* PbF2(110) [Fm-3m] with an YGa2(10-11) [P6/mmm] overlayer: ML-r2SCAN+rVV10 with HSE06 band edges (remark: this method failed a lab check) n-type SBH 1.48 eV
* β-Al1.25Ga0.75O3/β-In0.25Ga1.75O3 heterostructure on β-Al1.5Ga0.5O3(010): an ML model of a dielectric-dependent hybrid + SOC (remark: this method failed a lab check) conduction band offset of the second layer with respect to the first layer -1.71 eV
* zinc tin trioxide (ZnSnO3) (R-3, no. 148), Al substitutional on Sn (Al_{Sn}): ML-HSE06 (remark: further charges may be stable) acceptor ionization energy (0/1-) 0.83 eV
* AcScO2Se (Cmcm, no. 63): ML-r2SCAN conduction-band effective mass 1.07 m₀
* Ge22H13F (P21, no. 4): ML-r2SCAN+rVV10 formation enthalpy -0.03 eV/atom
* SrAsS2(SeS3)F (Pbca, no. 61), Ni substitutional on As (Ni_{As}), in the growth that favours it most: ML-r2SCAN with HSE06 band edges (remark: further charges may be stable) formation energy with the Fermi level at midgap 1.49 eV
* In(101)/ML PtTe2 contact: ML-r2SCAN+rVV10 with HSE06 band edges (remark: this method failed a lab check) n-type SBH 0.60 eV
* KLiTe (Pnma), (100) surface: ML-r2SCAN+rVV10 ionization potential (IP) 2.86 eV
* CaGe2O5(010) [P-1] with an YZn(110) [Pm-3m] overlayer: ML-r2SCAN+rVV10 with HSE06 band edges (remark: this method failed a lab check) n-type SBH 0.39 eV
* a-Si55C45 (2.043 g/cc): ML-r2SCAN+rVV10 (remark: a learned potential made the glass) Young's modulus 127 GPa
* AlAs0.9375P0.0625/Si0.0625Ge0.9375 heterostructure on Ge(110): ML-HSE06 + SOC (remark: this method failed a lab check) valence band offset of the first layer with respect to the second layer -1.26 eV
* Sc2Ti2O7/ML WS2 heterojunction: ML-r2SCAN with hybrid band edges (remark: a learned potential made the glass; this method failed a lab check) CBO (insulator relative to the semiconductor) 0.85 eV
* Fe3InO6 (Ia-3), at 300 K: ML-r2SCAN+U isotopically pure κph 9.1 W/m-K
* Pm-3m PrMg(100) on Fm-3m ScN(100): ML-r2SCAN+rVV10 with HSE06 band edges (remark: this method failed a lab check; 4f levels left out) n-type SBH -0.09 eV
* Ba2VF8 (C2/m, no. 12), at 300 K: ML-r2SCAN+U isotopically pure κph 1.23 W/m-K
* Tl2SnF8 (C2/m, no. 12): ML-r2SCAN+rVV10 bulk modulus B0 55 GPa
* Ni2Ge9B6Se8O21 (20-1) surface (C2/c, no. 15): ML-RPBE RPBE Ead(H2O) -0.76 eV
* PdPtGa (Pnma, no. 62): ML-r2SCAN formation enthalpy -0.61 eV/atom
* amorphous Y0.9Pr0.1O1.5 on 4H-SiC: ML-r2SCAN with hybrid band edges (remark: a learned potential made the glass; this method failed a lab check; 4f levels left out) CBO (insulator relative to the semiconductor) -0.17 eV
* a-Ge25Sb5Se37S33: ML-r2SCAN with HSE06's shift (remark: a learned potential made the glass; this method failed a lab check) predicted band gap energy by the Tauc method 1.93 eV
* In0.4375Al0.5625As/In0.25Ga0.75As heterostructure on GaAs(001): ML-HSE06 + SOC (remark: this method failed a lab check) conduction band offset of the second layer with respect to the first layer -0.44 eV
* Mo3Si contact to GaN(10-10): ML-r2SCAN interfacial energy σ 2.03 J/m^2
* a-Ge14Si14As18Sb54: an ML model of a learned potential ρ_mass 5.26 g/cm³
* Pd5GaAs (101) surface (P4/mmm, no. 123): ML-r2SCAN WF 4.46 eV
* CaLa7Sn4Bi16 (0001) surface (P-3, no. 147): ML-r2SCAN WF 4.01 eV
* V2GaC(0001) [P63/mmc]/Sr3GeO(010) [Pnma] interface: ML-r2SCAN+rVV10 (remark: this method failed a lab check) work of separation (WoS) 1.69 J/m^2
* ordered AlSi1.5Ge1.5Te3Se4 (P21/m, no. 11), neutral Si vacancy (V_{Si}), Si-rich: ML-r2SCAN+rVV10 defect formation energy 2.05 eV
* PtS(112) [P42/mmc]/Mn3GeO(001) [Pnma] interface: ML-r2SCAN+rVV10 (remark: this method failed a lab check) work of separation (WoS) 2.25 J/m^2
* Ca5AlSiSb (Ima2, no. 46): ML-r2SCAN bulk modulus B0 35.8 GPa
* Cu12In3Si (P4/mmm), (112) surface: ML-r2SCAN WF 4.68 eV
* film of Pt3Sn(111) on LaScO3(010): ML-r2SCAN+rVV10 with HSE06 band edges n-type SBH 3.68 eV
* CaCu2Si (P63/mmc, no. 194): ML-PBEsol + SOC ρ(300 K) 13.7 μΩ cm